Surrogate-model predictions for materials that may not exist (not first-principles results)

[ML-DD-RSH-CAM] MoLaCaO5 (space group #88), O-site vacancy (remark: further charges may be stable): ε(+1/0) − Ev = 2.00 eV
[ML-HSE06] potassium magnesium trifluoride (space group #221), O-for-F substitution (remark: further charges may be stable): ε(+1/0) − Ev = 1.57 eV